Machine-learning estimates for known or invented materials (not calculations).

Compound; Symmetry; Case; Method; Remark; Result
monoclinic Y3LuO6; C2; O-site vanadium; ML-HSE; further charges may be stable; transition level above valence band (0/-1) 4.1 eV
cubic Rb2MoO6Te; P2_13; (100) surface plane; ML-r²SCAN; -; surface energy 0.3 J/m²
Sc4P2Se3; I4/mmm; -; ML-r2SCAN+rVV10; -; formation energy -1.8 eV per atom
monoclinic Ca2RbCsBr6; Cm; -; ML-HSE; -; predicted band gap 5.7 eV
PtTe (0001) [R-3m] on an IrF3 (01-12) [R-3c] substrate; -; -; ML-r2SCAN+rVV10; this method failed a lab check; work of separation 0.9 J/m²
monoclinic Pt3Ga9Mg2La4; Cm; -; ML-r²SCAN; -; formation energy -0.8 eV per atom
amorphous La58Zr42 oxynitride with 26% N; -; -; ML-r2SCAN+rVV10; a learned potential made the glass; density 5.9 g/cm³
tetragonal CdMgS2; P-4m2; (101) surface plane, from the bulk band edges; ML-HSE; -; ionization potential 7.0 eV
InNbS4 in bilayer form; -; -; ML-r2SCAN+rVV10; this method failed a lab check; work of separation 0.29 J/m²
Pd (111) bonded to HfO2 (210) (polar orthorhombic hafnia type); -; -; ML-r2SCAN+rVV10 with HSE06 band edges; -; electron barrier 3.4 eV
orthorhombic GaS2H; Cmc2_1; -; ML-r2SCAN and r2SCAN+rVV10; -; electronic permittivity 4.9
Y2Rh3In5; Cmc21; -; ML-r²SCAN; -; plasma frequency 3.2 eV
CaH2P2O7; C2/c; Li on Ca's site; ML-DD-RSH-CAM; further charges may be stable; transition level above valence band (0/-1) 3.5 eV
K2S (110) [Fm-3m] on a Si2N2O (110) [Cmc2_1] substrate; -; -; ML-r2SCAN+rVV10; this method failed a lab check; work of separation 1.3 J/m²
tetragonal GaIn3Ca4; P4/mmm; -; ML-r²SCAN; -; plasma frequency 6.0 eV
triclinic SrSb2ZnF8; P-1; -; ML-r²SCAN; without LO-TO splitting; highest zone-center phonon frequency 490 cm⁻¹
monoclinic InAlSc2S4; P2_1; temperature: 300; ML-r²SCAN; -; mean lattice thermal conductivity with one isotope of each element at 300 K by the Boltzmann equation in r2SCAN 1.2 W/(m K)
tetragonal PtCo4FeB2; I4/mcm; -; ML-r²SCAN; -; predicted band gap 0.0 eV
triclinic Fe2Ti2Am2Na10O19; P1; -; ML-r²SCAN; -; shear modulus 40 GPa
triclinic AgIn5TeS4; P1; at 300 K; ML-r2SCAN+rVV10; -; isotopically pure lattice thermal conductivity 1.2 W/(m K)
P-6m2 WN(10-10) on I41/a ZrGeO4(112), fit 2; -; -; ML-r2SCAN+rVV10 with HSE06 band edges; this method failed a lab check; electron barrier 2.2 eV
YTaO4; I41/amd; -; ML-r²SCAN; -; electronic permittivity by r2SCAN 3.7
VP4 on Si(111); -; -; ML-r²SCAN; -; interface energy 1.1 J/m²
Ba3MgAg3; C2/m; -; ML-r²SCAN; -; bulk modulus 23 GPa
triclinic Hg3CdSe2S2; P1; Hg-site La; ML-r2SCAN+rVV10 with HSE06 band edges; further charges may be stable; transition level above valence band (+1/0) 0.6 eV
cubic Sr2LiIO6; Fm-3m; (100) surface plane; an ML model of the study of adsorption in HSE06 (starting from r2SCAN's structures); -; adsorption energy of OH by HSE06 1.3 eV
BeSiAs2; Pna21; -; ML-r²SCAN; without LO-TO splitting; highest zone-center phonon frequency 550 cm⁻¹
amorphous tungsten zirconium silicon oxide (W0.58Zr0.28Si0.14O2.58); -; -; ML-r²SCAN; a learned potential made the glass; static dielectric constant 11
amorphous silicon zirconium boron calcium oxide (Si0.81Zr0.12B0.05Ca0.02O1.955); -; -; ML-r2SCAN+rVV10; a learned potential made the glass; Young's modulus 63 GPa
a-Te-Se-Ge (36 at.% Se and 21 at.% Ge, balance Te); -; -; ML-r2SCAN+rVV10; a learned potential made the glass; Young's modulus 17 GPa
InGaAs (In fraction 0.375)–MgS heterointerface, strained to GaAs (001); -; -; ML-HSE06 + spin-orbit coupling; this method failed a lab check; electron barrier from the first layer into the second 0.9 eV
orthorhombic Ga4CeNaS8; Fddd; Na antisite on the S site; ML-r2SCAN with HSE06 band edges; further charges may be stable; transition level above valence band (+1/0) 2.1 eV